Surrogate-model predictions

{"compound": "ScPt(110)/SrPd5(0001)", "method": "ML-predicted r2SCAN+rVV10", "work of separation per unit area [J/m²]": 3.71}
{"compound": "Si(100)/orthorhombic SrZrO3(010)", "method": "ML-predicted r2SCAN+rVV10", "work of separation per unit area [J/m²]": 1.41}
{"compound": "PtO2(110)/RbI(100)", "method": "ML-predicted r2SCAN+rVV10", "work of separation per unit area [J/m²]": 0.71}
{"compound": "MnPt(110)/LiPb(11-20)", "method": "ML-predicted r2SCAN+rVV10", "work of separation per unit area [J/m²]": 2.09}
{"compound": "P63/mcm Hf5Ge3(10-10) on Pmc21 AlGaN2(100) [wurtzite (11-20)]", "method": "ML-predicted r2SCAN+rVV10", "remark": "this method failed a lab check: work of separation", "work of separation per unit area [J/m²]": 3.21}
{"compound": "Nb(110)/BeF2(10-10)", "method": "ML-predicted r2SCAN+rVV10", "remark": "this method failed a lab check: work of separation", "work of separation per unit area [J/m²]": 0.95}
{"compound": "ZrSi2(021)/Sb(0001)", "method": "ML-predicted r2SCAN+rVV10", "work of separation per unit area [J/m²]": 0.75}
{"compound": "Nb3S4(10-10)/Li3Sb(110)", "method": "ML-predicted r2SCAN+rVV10", "remark": "this method failed a lab check: work of separation", "work of separation per unit area [J/m²]": 1.22}
{"compound": "Sc(0001) on Co2Si-structured Ni2Si(210)", "method": "ML-predicted r2SCAN+rVV10", "remark": "this method has passed no lab check, and failed one on pairs that react", "interface separation energy [J/m²]": 3.74}
{"compound": "P6/mmm ZrB2(10-11) on P42/mnm MgTa2O6(100)", "method": "ML-predicted r2SCAN+rVV10", "remark": "this method failed a lab check: work of separation", "work of separation per unit area [J/m²]": 1.62}
{"compound": "I4/mmm SrGa4(103) on Pm-3m TmAu(111)", "method": "ML-predicted r2SCAN+rVV10", "work of separation per unit area [J/m²]": 2.09}
{"compound": "Nb5Te4(100)/Cs2SnCl6(110)", "method": "ML-predicted r2SCAN+rVV10", "remark": "this method failed a lab check: work of separation", "work of separation per unit area [J/m²]": 0.44}
{"compound": "Fm-3m Ag(110) on I-4 Ni3P(110)", "method": "ML-predicted r2SCAN+rVV10", "work of separation per unit area [J/m²]": 2.05}
{"compound": "Al(111)/RbTbS2(10-14)", "method": "ML-predicted r2SCAN+rVV10", "remark": "this method failed a lab check: work of separation", "work of separation per unit area [J/m²]": 0.62}
{"compound": "W2C(111)/NdPdBi(110)", "method": "ML-predicted r2SCAN+rVV10", "remark": "this method failed a lab check: work of separation", "work of separation per unit area [J/m²]": 2.72}
{"compound": "Fd-3m YPt2(111) on P4/nmm CaHBr(001)", "method": "ML-predicted r2SCAN+rVV10", "remark": "this method failed a lab check: work of separation", "work of separation per unit area [J/m²]": 0.51}
{"compound": "Pt2Te3(0001)/ilmenite-type CaSnO3(0001)", "method": "ML-predicted r2SCAN+rVV10", "remark": "this method failed a lab check: work of separation", "work of separation per unit area [J/m²]": 0.36}
{"compound": "Mo3Te4(01-12)/LiCoO2(10-14)", "method": "ML-predicted r2SCAN+rVV10", "remark": "this method failed a lab check: work of separation", "work of separation per unit area [J/m²]": 0.41}
{"compound": "P-6m2 NbN(10-12) on P6/mmm YSi2(11-20)", "method": "ML-predicted r2SCAN+rVV10", "work of separation per unit area [J/m²]": 2.67}
{"compound": "PtAl(110)/Co2Si(100)", "method": "ML-predicted r2SCAN+rVV10", "work of separation per unit area [J/m²]": 3.99}
{"compound": "P-43n Ag3PO4(110) on P31c Ge3N4(10-10)", "method": "ML-predicted r2SCAN+rVV10", "work of separation per unit area [J/m²]": 2.03}
{"compound": "Ni3S2(01-12)/LiBr(100)", "method": "ML-predicted r2SCAN+rVV10", "remark": "this method failed a lab check: work of separation", "work of separation per unit area [J/m²]": 0.56}
{"compound": "Mg(0001) on TiSi-terminated Mn5Si3-structured Ti5Si3(0001)", "method": "ML-predicted r2SCAN+rVV10", "remark": "this method has passed no lab check, and failed one on pairs that react", "interface separation energy [J/m²]": 1.81}
{"compound": "InAs(110)/RbHoS2(10-14)", "method": "ML-predicted r2SCAN+rVV10", "work of separation per unit area [J/m²]": 0.47}
{"compound": "TiGe2(111)/HfS3(001)", "method": "ML-predicted r2SCAN+rVV10", "remark": "this method failed a lab check: work of separation", "work of separation per unit area [J/m²]": 0.31}
{"compound": "TiS3(001)/VFeSb(110)", "method": "ML-predicted r2SCAN+rVV10", "work of separation per unit area [J/m²]": 2.09}
{"compound": "Ir(110)/ScSb(100)", "method": "ML-predicted r2SCAN+rVV10", "work of separation per unit area [J/m²]": 3.26}
{"compound": "Pd2Si(11-21)/GaSb(110)", "method": "ML-predicted r2SCAN+rVV10", "remark": "this method failed a lab check: work of separation", "work of separation per unit area [J/m²]": 1.32}
{"compound": "In(101)/ScSe(100)", "method": "ML-predicted r2SCAN+rVV10", "work of separation per unit area [J/m²]": 0.87}
{"compound": "Pt2Ge3(201)/Ti3Se4(10-10)", "method": "ML-predicted r2SCAN+rVV10", "work of separation per unit area [J/m²]": 1.7}
{"compound": "TaC(100)/V3Sb(110)", "method": "ML-predicted r2SCAN+rVV10", "work of separation per unit area [J/m²]": 4.1}
{"compound": "HoMg(110)/TaO2(100)", "method": "ML-predicted r2SCAN+rVV10", "work of separation per unit area [J/m²]": 2.39}